Task: estimate the ML-r2SCAN+rVV10 result for amorphous B51N19H18Si12 at 1.729 g/cm³ (remark: a learned potential made the glass).
Answer: formation energy -0.23 eV/atom

Task: estimate the ML-DFT (r2SCAN) result for the (211) surface of Rb4In6Te3C7 in F-43m.
Answer: surface energy 0.36 J/m²

Task: estimate the ML-r2SCAN+rVV10 result for the monoclinic MgWO₄ (010)/cubic ZrN (100) interface (remark: this method failed a lab check).
Answer: work of separation 1.54 J/m²

Q: What does ML-DFT (r2SCAN) give for tetragonal NaLuZn₂F₈ in I422?
A: The mean electron mass is 0.55 electron masses.

Q: What does ML-DFT (r2SCAN) give for rhombohedral Sr₃Y₇Al₆Pt₁₁ in R3̄m?
A: The energy of formation is -1.13 eV per atom.

Task: estimate the ML-DFT (PBEsol) result for a (331) slab of cubic VFeCoSn in F4̄3m.
Answer: surface energy 2.03 J/m²

Task: estimate the ML-DFT (r2SCAN) result for Na2BeSiS4 in C2/c.
Answer: bulk modulus 38.7 GPa

Task: estimate the ML-DFT (r2SCAN) result for orthorhombic YMgAl₉Fe in Cmcm.
Answer: shear modulus 54 GPa